Surrogate-model predictions for possibly hypothetical materials (not calculations):

When a (0001)-oriented surface of rhombohedral AlHfN3 in R-3 is calculated with ML-DFT-r2SCAN, the ionization potential (IP) is 5.6 eV.
When a (11-20)-oriented surface of hexagonal CaAl2C2 in P-6m2 is calculated with ML-DFT-r2SCAN, the ionization potential (IP) is 3.8 eV.
We ran ML-r2SCAN+rVV10 on a (0001)-oriented surface of rhombohedral cadmium iodide in R-3m and found that its ionization potential (IP) is 6.6 eV.
When a (40-1)-oriented surface of monoclinic KNiSbO4 in C2 is calculated with ML-DFT-r2SCAN, the ionization potential (IP) is 4.3 eV.
When a (001)-oriented surface of tetragonal BeGeN2 in P-42c is calculated with ML-DFT-r2SCAN, the ionization potential (IP) is 5.6 eV.
We ran ML-DFT-r2SCAN on the (10-12) surface of SiC in P63mc and found that its ionization potential (IP) is 5.4 eV.
We ran ML-DFT-r2SCAN on a (010)-oriented surface of monoclinic RbScAl4CSSe5 in Cm and found that its ionization potential (IP) is 5.7 eV.
When a (100)-oriented surface of orthorhombic Rb2Cd4Sr2Ti7O20Br2 in Fmm2 is calculated with ML-r2SCAN+rVV10, the ionization potential (IP) is 6.4 eV.
We ran ML-DFT-r2SCAN on a (11-23)-oriented surface of rhombohedral La3O3S in R-3 and found that its ionization potential (IP) is 2.3 eV.
We ran ML-DFT-r2SCAN on a (001)-oriented surface of monoclinic CsO4 in P21/c and found that its ionization potential (IP) is 4.8 eV.
When a (011)-oriented surface of monoclinic Mg3(AsS4)2 in P21/c is calculated with ML-DFT-r2SCAN, the ionization potential (IP) is 6.4 eV.
We ran ML-r2SCAN+rVV10 on a (041)-oriented surface of orthorhombic Cs2K2PdTe2Br2 in Cmcm and found that its ionization potential (IP) is 3.4 eV.